Rough figures, taken from calculations and perturbed at random

approximate HSE06 run on YF3 in Pnma, interstitial Pt atom in the 0 charge state, orthorhombic finished: migration barrier (along [0 1 0]) = 0.82 eV
approximate r2SCAN run on SiGe in F-43m, C_int carrying total charge 0, ordered zinc-blende finished: migration barrier (in all three dimensions) = 0.85 eV
approximate r2SCAN run on HfO2 in Pca21, migration of interstitial Ti, polar orthorhombic, charge +2, unpaired electrons: 2 (remark: r2SCAN's barrier changed by +0.40 eV from the smaller supercell to the larger, so it may not be converged in the cell's size; If the spin changes on the way, to 0 unpaired electrons, the barrier in r2SCAN could be as low as 2.57 eV) finished: rate-limiting migration barrier (along [0 0 1]) = 2.46 eV
approximate r2SCAN run on 3C-SiC, Al_Si bound to a nearest-neighbour Si vacancy carrying total charge -1 (remark: The program warned of excitonic_instability at the lowest form or on the highest hop, so an electronic state may not be the lowest; At the highest saddle the closed shell isn't the lowest electronic state; If the spin changes on the way, to 2 unpaired electrons, the barrier in r2SCAN could be as low as 4.79 eV; If the spin changes on the way, to 2 unpaired electrons, the barrier in HSE06 could be as low as 5.42 eV) finished: kinetic barrier to long-range diffusion (in all three dimensions) = 5.58 eV